Estimates, from a fitted model

# ML-estimated E_g [eV]; ML-estimated Debye temperature [K]; ML-estimated thermal expansion coefficient [10⁻⁶ K⁻¹]; ML-estimated shear modulus μ [GPa]
Mn2Ag2BaO4 = 1.78 276 13 36
BaBrCl = 6.85 197 29 15
Sr0.1Pb0.9O2 = 1.88 284 7.3 43
GaYSiO5 = 6.21 565 7.0 74
O7P3Te = 4.16 285 17 16
Fe0.58Mg0.42Sb2O4 = 2.03 299 10 27
Hf0.5Ti1.5N2O = 1.58 522 7.0 90
Ce2Li3RbAs2Se8 = 1.62 210 18 17